Rough figures, taken from calculations and perturbed at random

[approximate hybrid DFT (HSE06)] Hf1 O2 (space group Pca2_1), Mg atom occupying a Hf lattice site paired with a Ta atom occupying a Hf lattice site (MgHf–TaHf) (remark: the host may rearrange around Mg_Hf–Ta_Hf(+2); the host may rearrange around Mg_Hf–Ta_Hf(+1); a lower state of Mg_Hf–Ta_Hf(+2) may be missing): (+/2+) thermodynamic transition level above the valence band edge = 1.01 eV